{"formula": "CaAl2Ga9", "sg": "P6/mmm", "xc": "ML-DFT-r2SCAN", "mean sound speed [km s⁻¹]": 1.59}
{"formula": "NiV4", "sg": "No. 69", "xc": "ML-DFT-r2SCAN", "mean sound speed [km s⁻¹]": 3.19}